{"compound": "ZrAuBi", "space_group": "Cmcm", "method": "ML-r2SCAN", "states at the Fermi level [per eV per atom]": 0.47}
{"compound": "CuCdSn", "space_group": "F-43m", "method": "ML-r2SCAN+rVV10", "states at the Fermi level [per eV per atom]": 0.30}
{"compound": "HfAuGaZn", "space_group": "Pmmm", "method": "ML-r2SCAN", "states at the Fermi level [per eV per atom]": 0.39}
{"compound": "La2YHfAs4", "space_group": "P2/m", "method": "ML-r2SCAN", "states at the Fermi level [per eV per atom]": 0.23}